Estimated by a model fitted to DFT

ML-estimated HSE06 predicts that C on La's site next to interstitial K in hexagonal La2O3 (remark: shallow levels aren't counted) has a +4/+3 ionization level above the VBM of 0.33 eV.
ML-estimated HSE06 predicts that the W_In-Be_i complex in c-In2O3 (remark: shallow levels aren't counted) has a +4/+3 level, VBM-referenced of 2.16 eV.
ML-HSE06 gives a single Zn atom replacing Mo in the first coordination shell of Zr on the Mo sublattice in 2H-MoS2 [P63/mmc] (remark: shallow levels aren't counted) a -1/-2 ionization level above the VBM of 0.26 eV.
surrogate HSE06 predicts that the S_O-Te_O complex in Hf0.5Zr0.5O2 in hafnia's polar orthorhombic form, with Hf and Zr in alternate (001) planes (remark: shallow levels aren't counted) has a transition level above valence band (+6/+4) of 1.22 eV.